Machine-learning estimates, not calculations

Q: What does surrogate r2SCAN+rVV10 give for CsCl-type ThTe(110) grown on tetragonal NbTe4(110)?
A: The work of separation is 1.6 J m⁻².

Q: What does surrogate r2SCAN+rVV10 give for NiAl(110) on CaO(110) (rock salt structure) (remark: this method failed a lab check: a work of adhesion's change between two substrates)?
A: The work of separation is 1.6 J m⁻².

Q: What does surrogate r2SCAN+rVV10 give for β-W(100) grown on rhombohedral SbI3(10-11) (remark: this method failed a lab check: work of separation)?
A: The work of separation is 2.3 J m⁻².

Task: estimate the surrogate r2SCAN+rVV10 result for orthorhombic TiGe2(010) grown on trigonal TiTe2(0001).
Answer: work of separation 0.6 J m⁻²

Task: estimate the surrogate r2SCAN+rVV10 result for α-SnWO4(010) grown on tetragonal CuAlS2(110).
Answer: work of separation 0.5 J m⁻²

Q: What does surrogate r2SCAN+rVV10 give for Fd-3m LaMg2(100) on Fm-3m ErSb(100)?
A: The work of separation is 1.5 J m⁻².

Task: estimate the surrogate r2SCAN+rVV10 result for hexagonal Hf5Ge3(10-11) grown on face-centered cubic Ag(110).
Answer: work of separation 2.5 J m⁻²

Q: What does surrogate r2SCAN+rVV10 give for tetragonal Hf3Ge(110) grown on monoclinic Ni3Sn4(100)?
A: The work of separation is 3.8 J m⁻².

Task: estimate the surrogate r2SCAN+rVV10 result for fluorite-type DyH2(111) grown on cubic Ar(111) (remark: this method failed a lab check: work of separation).
Answer: work of separation 0.2 J m⁻²

Q: What does surrogate r2SCAN+rVV10 give for hexagonal Ru(0001) grown on rhombohedral CaCO3(10-14) (remark: this method failed a lab check: work of separation)?
A: The work of separation is 0.8 J m⁻².

Task: estimate the surrogate r2SCAN+rVV10 result for hexagonal LaGa2(0001) grown on cubic ZnS(111)B (remark: this method failed a lab check: work of separation).
Answer: work of separation 2.1 J m⁻²

Q: What does surrogate r2SCAN+rVV10 give for CrB-type TaB(001) grown on cubic PdCu3(111)?
A: The work of separation is 4 J m⁻².

Task: estimate the surrogate r2SCAN+rVV10 result for cubic CsPbCl3(110) grown on orthorhombic MgGeN2(010).
Answer: work of separation 0.6 J m⁻²

Task: estimate the surrogate r2SCAN+rVV10 result for the baddeleyite-structured ZrO2(001)–NiAl(110) interface (remark: this method failed a lab check: a work of adhesion's change between two substrates).
Answer: work of separation 1.3 J m⁻²

Q: What does surrogate r2SCAN+rVV10 give for tetragonal SnO(001) grown on stannite Ag2ZnSnS4(001)?
A: The work of separation is 0.6 J m⁻².

Q: What does surrogate r2SCAN+rVV10 give for hexagonal Ta2GaC(0001) grown on B2 TbMg(110)?
A: The work of separation is 3 J m⁻².